Formula; Symmetry; Method; Result
Ca3La4ZnSb2Ir6; P23; ML-r2SCAN; imaginary part of the dielectric function at 633 nm 18.4
Fm-3m Pt(111) on Pnma TlAgTe(001); -; ML-r2SCAN+rVV10; d_min (film–substrate) 2.60 Å